In place of calculations or measurements, all entries below give a machine-learned model's estimate of what the named method would yield. Some random noise has been added.

At the ML-estimated HSE06 level, the defect-pair binding energy for substitutional Bi on the O site as a nearest neighbour of the C-on-O substitution in Hf0.5Zr0.5O2 in hafnia's polar orthorhombic form, with Hf and Zr in alternate (001) planes (remark: all defects neutral) is about 2.0 eV.
We consider the Sn(100)/Hf-ended orthorhombic perovskite-type SrHfO3(101) interface with B at 1.12 monolayer coverage (remark: not checked against measurements), for which the ML-estimated r2SCAN film-substrate work of separation (including relaxation, with the impurity remaining on the surface where it is more stable) is 0.76 J/m2.
For an extra Co atom between lattice sites trapped by the vacancy-dopant cluster Be2V in germanium (remark: all defects neutral), the interstitial trapping energy expected from ML-estimated HSE06 is about 2.39 eV.
For a pair of adjacent defects in Ge comprising the Co interstitial and a substitutional C atom, the pair binding energy (neutral charge states, negative if unbound) expected from ML-estimated HSE06 is 0.86 eV.
With exchange and correlation described by ML-estimated HSE06, the pair binding strength (energy by which the neutral pair lies below its separate neutral constituents) for the Ru_B substitutional defect adjacent to interstitial vanadium in BN (P63/mmc) is 3.0 eV.
What does ML-estimated HSE06 give for the pair stabilization energy (energy saved by combining two neutral defects into a neutral complex) of one Al atom in place of a host Ca atom next to the Au_i defect in fluorite CaF2? about 4.9 eV.
The pair binding energy (energy of the isolated neutral defects minus that of the neutral pair) obtained with ML-estimated HSE06 for vanadium on the Si sublattice adjacent to Ga at a site normally held by Si in SiGe (F-43m) is 1.3 eV.
The predicted segregation energy (best interface site versus semiconductor bulk, negative values favour pile-up) for an interface between Mo3Si (A15) and Ge(111) containing a single S interstitial (remark: an idealized interface), using ML-estimated r2SCAN, is -1.8 eV.
With exchange and correlation described by ML-estimated HSE06, the pair binding energy for an extra Na atom between lattice sites adjacent to the Se-on-N substitution in BN (P63/mmc) (remark: all defects neutral) is about 0.2 eV.
